Estimates, from a fitted model

The ML-estimated work function of La0.2Fe0.8Si6 is 4.71 eV.